# Values estimated by a neural network for known or invented materials (not calculations)

| compound | functional | remark | rigid work of separation [J/m^2] |
|---|---|---|---|
| crystalline MoZr gate on HfO2 | ML-r2SCAN | a learned potential made the glass | 3.47 |
| Ba3Ni gate on Al2O3 | ML-r2SCAN | a learned potential made the glass | 2.21 |
| Ru3Os on amorphous ZrO2 with 4.5 O/nm² between them | ML-r2SCAN | a learned potential made the glass | 2.25 |
| largely disordered MgSr gate on HfO2 | ML-r2SCAN | a learned potential made the glass | 2.57 |
| RuNb gate on Al2O3, interfacial oxygen 2 nm⁻² | ML-r2SCAN | a learned potential made the glass | 2.58 |
| Mo3Cd on amorphous ZrO2 with 7 O/nm² between them | ML-r2SCAN | a learned potential made the glass | 2.56 |
| crystalline Pt3Zn on amorphous HfO2 with 2 O/nm² between them | ML-r2SCAN | a learned potential made the glass | 1.93 |
| crystalline W3Al gate on ZrO2 | ML-r2SCAN | a learned potential made the glass | 3.10 |
| crystalline Ru3Ta on amorphous Al2O3 with 7 O/nm² between them | ML-r2SCAN | a learned potential made the glass | 1.94 |
| Ir3Ba on amorphous Al2O3 with 4.5 O/nm² between them | ML-r2SCAN | a learned potential made the glass | 1.80 |
| largely disordered Au3Ca gate on ZrO2 | ML-r2SCAN | a learned potential made the glass | 2.05 |
| Mo3Pb gate on Al2O3 | ML-r2SCAN | a learned potential made the glass | 0.49 |
| Tl gate on Al2O3, interfacial oxygen 2 nm⁻² | ML-r2SCAN | a learned potential made the glass | 1.44 |
| crystalline Zr3Rh gate on SiO2 | ML-r2SCAN | a learned potential made the glass | 3.11 |
| ZnSi3 on amorphous ZrO2 | ML-r2SCAN | a learned potential made the glass | 1.86 |
| crystalline NbTiN2 gate on Al2O3, interfacial oxygen 2 nm⁻² | ML-r2SCAN | a learned potential made the glass | 2.77 |
| PbPt gate on HfSiO4 | ML-r2SCAN | a learned potential made the glass | 0.24 |
| LaNb on amorphous ZrO2 | ML-r2SCAN | a learned potential made the glass | 3.41 |
| TaSi3 gate on Al2O3 | ML-r2SCAN | a learned potential made the glass | 1.32 |
| YNb gate on Al2O3 | ML-r2SCAN | a learned potential made the glass | 3.44 |
| Nb3Cr gate on Al2O3 | ML-r2SCAN | a learned potential made the glass | 2.76 |
| largely disordered La3Rh on amorphous ZrO2 with 2 O/nm² between them | ML-r2SCAN | a learned potential made the glass | 4.42 |
| crystalline NiTiN2 gate on HfO2 | ML-r2SCAN | a learned potential made the glass | 1.78 |
| crystalline Zr3Mo gate on ZrO2 | ML-r2SCAN | a learned potential made the glass | 4.13 |